Approximate values: calculated results with some random noise added.

Approximate r2SCAN puts the segregation energy at the deepest site for Mn dissolved in Co (hcp) at 850 K at -0.6 eV.
We consider Mg-doped Al at 850 K, for which the approximate r2SCAN segregation energy at the deepest site is -0.55 eV.
If you need the segregation energy at the deepest site for Bi-doped Pt at 600 K, approximate r2SCAN gives -1.57 eV.
The table lists the approximate r2SCAN segregation energy at the deepest site for S-doped Ni at 550 K as about -2.01 eV.
For the segregation energy at the deepest site of Br in Ni at 500 K, approximate r2SCAN yields about -1.46 eV.
Using approximate r2SCAN, we find that the segregation energy at the deepest site for Cl-doped Au at 400 K is about -0.67 eV.
The value we adopt for the approximate r2SCAN segregation energy at the deepest site of F in Pt at 600 K is about -1.20 eV.
We report the approximate r2SCAN segregation energy at the deepest site for Se-doped Cu at 800 K as -1.17 eV.
Applied to Br in W at 900 K, approximate r2SCAN gives the segregation energy at the deepest site as -3.12 eV.
Note that the approximate r2SCAN segregation energy at the deepest site for Sc-doped Rh at 450 K is about -0.63 eV.
Note that the approximate r2SCAN segregation energy at the deepest site for Zn in W at 750 K is about -1.07 eV.
Approximate r2SCAN segregation energy at the deepest site for Os-doped Mo at 400 K: about -1.31 eV.
When Cu-doped Pt at 500 K is treated with approximate r2SCAN, the segregation energy at the deepest site is about -0.12 eV.
